Q: What does ML-r2SCAN+rVV10 with HSE06 band edges give for 1L-WSSe (Se side down) contacted by Ag(111) (remark: this method failed a lab check)?
A: The n-SBH is 0.70 eV.

Task: estimate the ML-DFT-r2SCAN result for In3SbTe2 [Immm].
Answer: predicted E_gap 0.00 eV

Q: What does ML-DFT-r2SCAN give for non-crystalline (SiO2)0.71(SrO)0.17(TiO2)0.12 (remark: a learned potential made the glass)?
A: The predicted band gap E_g including band-tail states is 3.34 eV.

Task: estimate the ML-DFT-r2SCAN result for Cd6CoFe2 [Fmmm, no. 69].
Answer: G 28.1 GPa

Task: estimate the ML-r2SCAN+rVV10 result for Ga/In site exchange in ordered In0.25Ga0.75Sb [P-43m, no. 215] (charge: 0).
Answer: site-exchange energy for two neighboring atoms -0.12 eV

Q: What does ML-DFT-r2SCAN give for Pd7Zn6PbF42 [P1, no. 1] (temperature: 300 K)?
A: The κ_lat without phonon-isotope scattering is 1.52 W/mK.

Q: What does ML-RPBE give for AlMo2C(10-11) surface [P63/mmc, no. 194]?
A: The CO adsorption energy using the revised PBE functional of Hammer, Hansen and Nørskov is -1.69 eV.

Q: What does ML-DFT-r2SCAN give for CrTa on amorphous SiO2 (remark: a learned potential made the glass; this method failed a lab check)?
A: The WF_eff is 4.02 eV.

Task: estimate the ML model of a learned potential result for amorphous Al49Y33Si15Ta3 oxide.
Answer: mass per unit volume 3.88 g/cc

Q: What does ML-r2SCAN+rVV10 give for SrP2 [I4122, no. 98] (temperature: 300)?
A: The mean κ_lat at 300 K with no phonon–isotope scattering (r2SCAN phonon BTE) is 1.93 W/mK.

Task: estimate the ML-r2SCAN with HSE06's shift result for non-crystalline (PbO)0.72(SiO2)0.28 (remark: a learned potential made the glass; this method failed a lab check).
Answer: predicted Tauc gap 3.25 eV

Task: estimate the ML-DFT-r2SCAN result for non-crystalline (SiO2)0.601(La2O3)0.238(Al2O3)0.161 (remark: a learned potential made the glass).
Answer: formation energy per atom -3.28 eV per atom

Q: What does ML-r2SCAN+U give for the (100) surface of Sr4FeNbO8 [Cmmm]?
A: The ionization energy is 3.54 eV.

Task: estimate the ML-HSE06 + SOC result for Cd0.625Zn0.375Se/Mg0.75Zn0.25Se on GaAs(001) (remark: this method failed a lab check).
Answer: E_c(Zn0.25Mg0.75Se) - E_c(Zn0.375Cd0.625Se) 0.86 eV

Task: estimate the ML-DFT-r2SCAN result for Bi3Sc3Zr10(001) surface [I4/mmm, no. 139].
Answer: electron work function 3.24 eV

Q: What does ML-DFT-r2SCAN give for TiBeCs2S4 [F-43m, no. 216]?
A: The predicted E_gap is 2.42 eV.

Task: estimate the ML-DFT-r2SCAN result for Zr6Mg2N9 [C2, no. 5].
Answer: predicted E_gap 0.00 eV

Task: estimate the ML-DFT-r2SCAN result for Zr2Ba2GeO8(100) surface [Cm, no. 8].
Answer: specific surface energy 0.88 J/m2

Task: estimate the ML-DFT-r2SCAN result for neutral v_{Ti} in TiGeO4 [Cmmm, no. 65] (under titanium-rich conditions).
Answer: ΔE_f 14.81 eV

Q: What does ML-DFT-r2SCAN give for YIr on AlAs(001)?
A: The interfacial energy is 0.01 J/m2.

Q: What does ML-DFT-r2SCAN give for Ga3Zr4Sr6N5(011) surface [Pnma, no. 62]?
A: The electron work function is 2.64 eV.

Q: What does ML-DFT-r2SCAN give for ErC3S3 [C2/c, no. 15]?
A: The G is 26.6 GPa.

Task: estimate the ML-r2SCAN+rVV10 with HSE06 band edges result for Y2O3(110) on top of WSe2(0001), coincidence cell 2.
Answer: E_v(Y2O3) - E_v(WSe2) -1.10 eV

Q: What does ML-r2SCAN+rVV10 give for neutral v_{Se} in CuCr3TlSe6 [R-3m, no. 166] (under selenium-rich conditions)?
A: The ΔE_f is 2.06 eV.